None of the values below was calculated or measured; each is a machine-learned estimate of what the named method would yield. Some random noise has been added.

As for the Y_Ge–S_i complex in diamond-cubic Ge, the Eb for neutral defects (isolated defects minus complex) with ML-predicted HSE06 hybrid DFT comes out at 2.27 eV.
The ML-predicted HSE06 hybrid DFT result for the pairing energy (energy cost of separating the pair) for neutral pair from neutral constituents of the Mo-Pt pair (Moᵢ–Ptᵢ) in hexagonal boron nitride is 2.0 eV.
If ML-predicted HSE06 hybrid DFT is used for a missing O atom complexed with the Mn interstitial in α-tin(II) oxide (P4/nmm), the resulting association energy (neutral pair from neutral constituents, energy released on pairing) is 1.08 eV.
Property: binding energy for neutral pair from neutral constituents (positive if bound); system: a W interstitial adjacent to a S-on-Ge substitution in zinc-blende Si0.5Ge0.5 (#216, ordered alloy); ML-predicted HSE06 hybrid DFT value: 1.1 eV.
The ML-predicted r2SCAN+rVV10 functional places the relaxed work of separation (cost per unit area of detaching the film, with the impurity on the more favourable face) for polar orthorhombic hafnia-structured HfO$_{2}$(210) covered first with fluorine at 0.28 monolayer coverage and then with RuAl(110) (remark: this method failed a lab check: a work of adhesion's change between two substrates) at 1.33 J/m^2.
The ML-predicted r2SCAN meta-GGA value of the segregation energy (dopant energy at the best interface site minus that inside the semiconductor) for an interstitial zirconium atom where WGe$_{2}$ (MoSi2 type) meets Si(001) (remark: an idealized interface) is -2.8 eV.
The pairing energy (neutral defects, positive = bound) for the Zr–Cl complex (Zr_i–Cl_i) in cuprite (copper(I) oxide), according to ML-predicted HSE06 hybrid DFT, is 2.9 eV.
Method: ML-predicted r2SCAN+rVV10; property: work of separation; structure: the Sb(0001)/NiSi(011) stack with 12.1 atoms of silicon per square nanometre between the layers (remark: this method has passed no lab check, and failed one on pairs that react); value: 0.6 J/m^2.
Checked the ML-predicted HSE06 hybrid DFT stepwise interstitial binding energy for interstitial molybdenum bound to the Se2V complex in silicon-I (remark: all defects neutral) and got about 2.43 eV.
In ML-predicted r2SCAN meta-GGA, the energy of segregation (dopant at the optimal interface site minus dopant in the semiconductor) associated with nitrogen substituting for Si in the interfacial region of a-Dy$_{0.6}$Hf$_{0.4}$O$_{1.7}$/SiGe$_{3}$(001) (remark: an idealized interface; a learned potential made the glass) is about -3.0 eV.
Result for the (Pt$_{\mathrm{Si}}$ + V$_{\mathrm{Ge}}$) complex in zinc-blende SiGe (chemically ordered alloy), ML-predicted HSE06 hybrid DFT level, binding energy for neutral defects (positive means attraction): 2.03 eV.
